Estimates, from a fitted model

Columns: ML-estimated band gap [electronvolts]; ML-estimated compression modulus [gigapascals]; ML-estimated Debye temperature [K]
EuV₀.₉₅Nb₃Cr₀.₀₅Cl₁₁: 1.34 31.5 220
Cs₀.₉₆Rb₀.₀₄SnI₃: 1.32 14.5 120
Cs2SeI6: 1.30 12.3 100
CaZrO₀.₄S₂.₆: 2.37 79 350
Na₂O₆TeW: 3.94 42.4 290
MnTa₂O₅.₆₁₆S₀.₂₃₄N₀.₁: 2.60 166 400
KYb2.9Tb0.1S5: 2.21 57 250
Rb₅S₁₂SbSn₂Zn₃: 2.52 22.2 200
Ga₁₂O₂₀Si (No. 197): 5.11 173 530
As₀.₉P₀.₁: 0.59 37.8 250
Sr2InRuO6: 1.57 149 410
Cs₀.₀₈Na₁.₉₂ZnGeSe₄: 2.42 27.7 210
Cs₃Bi₀.₄₉Sb₁.₅₁Br₉: 2.42 13.4 130
AgCl₆Cr₆: 1.29 36.0 240
Br₄Cl₁₀PbRb₄Ti₂: 1.93 15.4 150
MnPSi (No. 216): 0.67 129 620
As₄BeMgSn₂ (No. 121): 1.02 62 300
CuIO₄Rb: 2.24 31.8 230
CdGaO₉W₂: 3.82 129 340
Zn₁.₉₂O₀.₂₂₅Se₀.₆₇₅N₀.₁₈: 1.48 70 260
SrCu₀.₀₈Si₀.₉₂O₃: 3.63 94 480
HO₃P: 8.22 23.9 390
IOSb: 2.27 25.8 160
Na2Fe3TaO8: 1.84 119 460
BrCrO₂Pb: 1.94 55 230
BiNO₂Pb: 1.21 83 230
Nd2ZnO4: 4.10 131 390
Rb₂TiBr₃.₄₅Cl₂.₅₅: 1.83 14.3 150
Nd₂.₉₁Ho₀.₀₉WCl₃O₆: 3.56 107 340
TeN₁.₉₇Na₀.₀₃: 2.31 21.2 200
MgInAsTe: 1.53 46.7 220
Fe₀.₇Co₀.₃C₄N₆: 3.63 40.8 350